ML-hybrid DFT (HSE06) gives Cl(O) in CuLi2O2 in Immm, No. 71 (remark: further charges may be stable) a transition level ε(0/+) measured from the VBM of 2.08 eV.